Learned estimates of DFT results for known or invented materials (not calculations):

ML-DFT (r2SCAN) run on orthorhombic Sm3Ti3S8N3O30 in Pmc21, T = 300 K finished: median speed of heat-carrying phonons = 2.54 km/s
ML-r2SCAN+U run on cubic Cs2KCrF6 in Fm-3m, T = 300 K finished: median speed of heat-carrying phonons = 2.00 km/s